# Approximate values from a learned model for possibly hypothetical materials

Compound; Symmetry; System; Theory; Remark; Result
HfNbS; P4/nmm; -; ML-MS2; -; bulk modulus 100 GPa
orthorhombic Pd2B(010)/tetragonal Ca2ZnN2(001) interface; -; -; ML-r2SCAN+rVV10; this method failed a lab check; interface separation energy 1.45 J/m²
V5Se4; C2/m, no. 12; (30-2) facet; ML-r2SCAN+rVV10; -; IP 4.26 eV
film of YCu5 on O-terminated diamond(111); -; -; ML-DFT (r2SCAN); -; interface energy -4.28 J/m²